Machine-learning estimates, not calculations

HfO2 (Pca21), 1NN complex of an extra K atom between lattice sites with a single O atom replacing Hf
functional: estimated HSE06
pair binding energy (O_Hf(-2) + K_i(+1) → O_Hf–K_i(-1)): 1.75 eV